Machine-learning estimates, not calculations

According to ML-r2SCAN+rVV10, the CuAl(001)/Ni2B(110) interface has an ideal work of separation of 4.15 J/m².

At the ML-r2SCAN+rVV10 level, Pd(111) on Sr-ended SrHfO3(010) (orthorhombic perovskite structure) (remark: this method failed a lab check: a work of adhesion's change between two substrates) shows an ideal work of separation of 1.18 J/m².